Estimates from a network trained on simulations

With ML-r²SCAN, we obtain for orthorhombic BaSiN2 (Cmce) a frequency of the strongest IR mode of 820 1/cm.
Calculations on monoclinic Sr2La2O5 (C2/c) with ML-r²SCAN yield a frequency of the strongest IR mode of 187 1/cm.
With ML-r2SCAN+rVV10 and r2SCAN, we obtain for orthorhombic BAl4Sb5 (Imm2) a frequency of the strongest IR mode of 484 1/cm.
With ML-r²SCAN, we obtain for monoclinic Sm3Si2O7Br3 (P2_1) a frequency of the strongest IR mode of 953 1/cm.